# Neural-network predictions for known or invented materials

1. MgZn3S4 (P-43m, cubic), sulfur-on-zinc antisite defect: ML-HSE06 (remark: further charges may be stable) (0/-) level relative to the valence band maximum 2.05 eV